Estimated by a model fitted to DFT

compound; symmetry; system; theory; remark; result
wurtzite AlN; P63mc; Al_N-Ge_Al complex; ML-estimated HSE06; shallow levels aren't counted; +3/+2 level relative to the VBM 2.18 eV
alpha-GaN; -; Mg_Ga-Y_Ga pair; ML-estimated HSE06; -; defect-pair binding energy for Mg_Ga(-1) + Y_Ga(0) → Mg_Ga–Y_Ga(-1) 0.01 eV
monoclinic HfO2; P21/c; Ta at a site normally held by Hf adjacent to the Mn interstitial; ML-predicted HSE06; -; binding energy of the neutral pair 0.77 eV
monoclinic ZrO2; -; substitutional sulfur on the oxygen sublattice paired with titanium on the zirconium site; ML-HSE06; shallow levels aren't counted; transition level for +4/+2 relative to the VBM 1.63 eV
hafnon, HfSiO4; -; F substituting for O in the first coordination shell of the Mn_i defect; ML-estimated HSE06; shallow levels aren't counted; transition level above valence band (0/-1) 5.55 eV
silicon; -; nearest-neighbor pair of Sn on the Si site and Pd substituting for Si; surrogate HSE06; -; association energy for Pd_Si(+1) + Sn_Si(0) → Pd_Si–Sn_Si(+1) 0.24 eV
crystalline InGaZnO4, with Ga and Zn ordered in rows; -; beryllium on the gallium site paired with an extra, interstitial fluorine atom; ML-HSE06; -; binding energy (attraction positive) for Be_Ga(0) + F_i(+1) → Be_Ga–F_i(+1) 1.24 eV
ZB GaAs; -; complex of B at a Ga site and a Ni atom at an interstitial site; ML-HSE06; shallow levels aren't counted; transition level above valence band (+1/0) 0.2 eV
SnO2; -; As_Sn–V_Sn complex, q = -3, rutile; surrogate r2SCAN; -; migration barrier 2.86 eV
zinc-blende ZnS; -; P on S's site next to interstitial Cr; surrogate HSE06; -; binding energy of the complex formed via P_S(-1) + Cr_i(+1) → P_S–Cr_i(0) 0.93 eV
4H-SiC; -; Pt on Si's site next to interstitial C; estimated HSE06; -; binding energy with pair and constituents neutral 2.76 eV
zinc-blende BAs; -; complex of hafnium in place of one boron atom and substitutional tantalum on the boron sublattice; estimated HSE06; -; neutral-state association energy 0.28 eV
rutile GeO2; P42/mnm; Ag on Ge's site next to C on O's site; ML-estimated HSE06; shallow levels aren't counted; energy of the -1/-3 transition above the valence band top 3.45 eV
cubic BN; -; substitutional As on the B site directly beside one Fe atom in place of a host B atom; ML-predicted HSE06; -; binding energy (positive if they attract) (As_B(+1) + Fe_B(0) → As_B–Fe_B(+1)) 1.52 eV
SiGe, ordered as zinc blende (the real alloy is random); -; Ga_Si-Ni_i pair; ML-predicted HSE06; -; binding energy at E_F = the conduction band's bottom 0.11 eV
wurtzite BeO; P63mc; interstitial C immediately neighbouring La substituting for Be; surrogate HSE06; shallow levels aren't counted; energy of the +3/+2 transition above the valence band top 2.49 eV
anatase TiO2; I41/amd; Ag replacing a Ti atom next to an Y atom occupying a Ti site; ML-estimated HSE06; -; binding energy for Ag_Ti(0) + Y_Ti(0) → Ag_Ti–Y_Ti(0) 0.51 eV
zinc-blende InP; F-43m; W replacing an In atom beside substitutional C on the P sublattice; ML-predicted HSE06; shallow levels aren't counted; energy of the +1/0 transition above the valence band top 1.04 eV
cuprite Cu2O; -; single Cd atom replacing Cu in the first coordination shell of an interstitial H atom; estimated HSE06; -; complex binding energy, Cd_Cu(0) + H_i(0) → Cd_Cu–H_i(0) 0.98 eV
θ-Al2O3; -; Na_Al-V_Al complex; ML-predicted HSE06; shallow levels aren't counted; -4/-5 ionization level above the VBM 3.24 eV
Y3Al5O12; Ia-3d; N on interstitial sites, q = -3, garnet; estimated r2SCAN; -; migration barrier 1.46 eV
beta-Si3N4; P63/m; complex of Mg substituting for Si and a C interstitial; estimated HSE06; -; stabilization energy of the pair in Mg_Si(-2) + C_i(-2) → Mg_Si–C_i(-4) -1.55 eV
rhombohedral LaAlO3; -; Ca_La-Y_Al pair; ML-HSE06; -; neutral binding energy 0.47 eV
zinc-blende GaP; -; Si on Ga's site next to interstitial Cu; ML-predicted HSE06; -; energy released by the reaction Si_Ga(+1) + Cu_i(-1) → Si_Ga–Cu_i(0) 0.85 eV
zinc-blende ZnTe; -; Co interstitial [0]; ML-predicted HSE06; -; migration barrier 0.28 eV
α-Ge; -; Cd on Ge's site next to In on Ge's site; ML-HSE06; -; binding energy (positive if they attract) (Cd_Ge(-2) + In_Ge(-1) → Cd_Ge–In_Ge(-3)) -0.93 eV
zinc-blende ZnSe; F-43m; nearest-neighbour configuration of substitutional Si on the Zn site and N occupying one Se site; surrogate HSE06; -; binding energy for E_F pinned at the conduction band's bottom 0.68 eV
HfZrO4; Pc; Mg occupying one Zr site directly beside a single Li atom replacing Zr, an ordered alloy; ML-predicted HSE06; shallow levels aren't counted; (-3/-5) level measured from the valence band maximum 2.21 eV
hexagonal La2O3; -; nearest-neighbor pair of an extra, interstitial fluorine atom and a Be_i interstitial; ML-predicted HSE06; -; neutral binding energy 2.68 eV
wurtzite ZnO; P63mc; H interstitial next to a single Sr atom replacing Zn; surrogate HSE06; -; pair binding energy for a Fermi level at mid-gap 0.23 eV
TiC; Fm-3m; As on C moving with a neighbouring V_C, rock-salt; ML-r2SCAN; -; rate-limiting migration barrier 4.91 eV
bulk 2H-MoS2; -; nearest-neighbor pair of an extra, interstitial Fe atom and Na on the Mo site; ML-HSE06; -; binding energy of the complex formed via Na_Mo(-1) + Fe_i(+2) → Na_Mo–Fe_i(+1) 1.73 eV